A fitted model's guesses for real and hypothetical materials (not calculations).

Task: estimate the ML-r²SCAN+rVV10 result for amorphous Hf48La34Sr18 oxide (remark: a learned potential made the glass).
Answer: energy of formation ΔE$_{f}$ -3.68 eV atom⁻¹

Q: What does ML-r²SCAN+rVV10 give for amorphous Ag8S82Te10 (remark: a learned potential made the glass)?
A: The energy of formation ΔE$_{f}$ is 0.14 eV atom⁻¹.